ML estimates for real and hypothetical materials (not calculations):

amorphous arsenic-antimony-tellurium (24 at.% As, 11 at.% Sb and 65 at.% Te)
functional: ML-r2SCAN+D3
remark: a learned potential made the glass
predicted gap without tail states: 0.93 eV

ZrTa2 (space group P63/mmc), (10-10) surface
functional: ML-DFT (r2SCAN)
surface energy: 2.17 J/m2